Surrogate-model predictions

[ML-predicted DFT-HSE06] beta-Si3N4 (space group P63/m), S on N's site next to Y on Si's site: binding energy (positive if they attract) (between neutral defects) = 4.74 eV
[estimated DFT-HSE06] C (space group #227), Sc–Zn complex (Sc_C–Zn_C): binding energy (positive if they attract) (Fermi level at the conduction band's bottom) = -1.39 eV
[estimated DFT-HSE06] wurtzite AlN (space group P63mc), interstitial Na next to interstitial O: binding energy (positive if they attract) (between neutral defects) = 3.03 eV
[estimated DFT-HSE06] Si, complex formed by a substitutional As dopant and a vanadium interstitial defect: binding energy (positive if they attract) (As_Si(+1) + vanadium_i(+1) → As_Si–vanadium_i(+2)) = -0.27 eV
[ML-DFT-HSE06] wurtzite ZnO (space group P63mc), Ag on Zn's site next to interstitial Mn: binding energy (positive if they attract) (Ag_Zn(0) + Mn_i(+2) → Ag_Zn–Mn_i(+2)) = 1.67 eV
[ML-predicted DFT-HSE06] baddeleyite (ZrO2), C–O complex (C_O–O_i): binding energy (positive if they attract) (between neutral defects) = 3.89 eV
[surrogate DFT-HSE06] InP, Ga–Ga complex (Ga_In–Ga_P): binding energy (positive if they attract) (Fermi level at mid-gap) = 0.43 eV
[estimated DFT-HSE06] 2H-MoS2 (space group P63/mmc), As on S's site next to Cl on S's site: binding energy (positive if they attract) (As_S(-1) + Cl_S(+1) → As_S–Cl_S(0)) = 0.5 eV
[ML-predicted DFT-HSE06] 4H-SiC (space group #186), W–Fe complex (W_C–Fe_i): binding energy (positive if they attract) (Fermi level at the valence band's top) = -1.06 eV
[estimated DFT-HSE06] monoclinic HfO2 (space group P21/c), Y on Hf's site next to a vacancy of Hf: binding energy (positive if they attract) (between neutral defects) = 0.96 eV
[ML-estimated DFT-HSE06] 2H-WS2 (space group #194), La–vacancy complex (La_W–V_S): binding energy (positive if they attract) (La_W(0) + v_S(0) → La_W–v_S(0)) = 1.25 eV
[ML-predicted DFT-HSE06] antiferrodistortive TiSrO3, Ag–K complex (Ag_Ti–K_i): binding energy (positive if they attract) (Fermi level at the host's own trapped hole's level) = 0.21 eV
[ML-predicted DFT-HSE06] cubic BAs (space group #216), In–vacancy complex (In_B–V_As): binding energy (positive if they attract) (In_B(0) + v_As(0) → In_B–v_As(0)) = 2.29 eV
[estimated DFT-HSE06] h-BN, Be–Lu complex (Be_B–Lu_B): binding energy (positive if they attract) (Fermi level at the conduction band's bottom) = -0.09 eV
[estimated DFT-HSE06] GaN, Lu–P complex (Lu_Ga–P_N): binding energy (positive if they attract) (between neutral defects) = -0.41 eV
[ML-DFT-HSE06] bixbyite In2O3 (space group Ia-3), Mg on In's site next to Sc on In's site: binding energy (positive if they attract) (Mg_In(+1) + Sc_In(0) → Mg_In–Sc_In(+1)) = 0.46 eV
[ML-estimated DFT-HSE06] zinc-blende Si0.5Ge0.5 (space group #216), P–Se complex (P_Si–Se_Si), atomically ordered alloy: binding energy (positive if they attract) (P_Si(+1) + Se_Si(+2) → P_Si–Se_Si(+3)) = -0.56 eV
[ML-estimated DFT-HSE06] hexagonal La2O3 (space group #164), S–K complex (S_O–K_i): binding energy (positive if they attract) (S_O(+4) + K_i(+1) → S_O–K_i(+5)) = -0.25 eV
[surrogate DFT-HSE06] anatase TiO2, Br–Na complex (Br_O–Na_Ti): binding energy (positive if they attract) (Br_O(+3) + Na_Ti(0) → Br_O–Na_Ti(+3)) = 1.07 eV
[estimated DFT-HSE06] romarchite (SnO), I–F complex (I_O–F_i): binding energy (positive if they attract) (between neutral defects) = 1.04 eV
[estimated DFT-HSE06] α-quartz SiO2 (space group #154), C–Na complex (C_i–Na_i): binding energy (positive if they attract) (C_i(+2) + Na_i(+1) → C_i–Na_i(+3)) = -1.62 eV
[ML-estimated DFT-HSE06] alpha-Al2O3 (space group R-3c), Li on Al's site next to interstitial H: binding energy (positive if they attract) (between neutral defects) = 6.26 eV
[ML-predicted DFT-HSE06] ZnGaInO4 (space group #10), Zn–O complex (Zn_Ga–O_i), atomically ordered alloy: binding energy (positive if they attract) (Zn_Ga(-1) + O_i(+1) → Zn_Ga–O_i(0)) = 0.73 eV
[ML-estimated DFT-HSE06] rutile GeO2, Zn–vacancy complex (Zn_Ge–V_Ge): binding energy (positive if they attract) (Zn_Ge(+1) + v_Ge(0) → Zn_Ge–v_Ge(+1)) = 1.64 eV